Surrogate-model predictions

- film of ScPt3(100) on TiO(20-1): ML-r²SCAN+rVV10 work of separation 3.69 J/m²
- film of Au(100) on Sr3P2O8(01-12): ML-r²SCAN+rVV10 (remark: this method failed a lab check: work of separation) work of separation 0.68 J/m²
- CaZrO3(001)/Ca(001) interface: ML-r²SCAN+rVV10 (remark: this method failed a lab check: a work of adhesion's change between two substrates) work of separation 1.06 J/m²
- Fmmm Cs2P3(001) on Pnma SrCaSn(100): ML-r²SCAN+rVV10 work of separation 0.5 J/m²
- film of PbTe(111) on ZnSe(111)B: ML-r²SCAN+rVV10 work of separation 0.66 J/m²
- Ta(110) on TaN(10−10) (tungsten carbide structure): ML-r²SCAN+rVV10 (remark: this method has passed no lab check, and failed one on pairs that react) work of separation 4.15 J/m²
- film of cubic CdSe(110) on YNiSb(100): ML-r²SCAN+rVV10 work of separation 1.12 J/m²
- film of Y5Ge3(10-10) on Y5Si3(10-10): ML-r²SCAN+rVV10 work of separation 3.18 J/m²
- AlF3(01−12)/Be(0001) interface: ML-r²SCAN+rVV10 (remark: this method failed a lab check: a work of adhesion's change between two substrates) work of separation 0.36 J/m²
- Cmcm LaRh(001) on P4/mmm TiAl(101): ML-r²SCAN+rVV10 work of separation 2.59 J/m²
- film of SnTe(100) on RuSi(100): ML-r²SCAN+rVV10 work of separation 1.79 J/m²
- film of ScAl3(100) on IrGe4(10-10): ML-r²SCAN+rVV10 work of separation 2.28 J/m²
- film of PdHg(101) on CsN3(100): ML-r²SCAN+rVV10 (remark: this method failed a lab check: work of separation) work of separation 0.48 J/m²
- film of Rb2HgO2(110) on Mg2PN3(100): ML-r²SCAN+rVV10 work of separation 1.28 J/m²
- film of NbAs2(20-1) on Ta3Al2C(100): ML-r²SCAN+rVV10 work of separation 2.88 J/m²
- film of Zr(10-11) on IrGe4(10-11): ML-r²SCAN+rVV10 work of separation 3.61 J/m²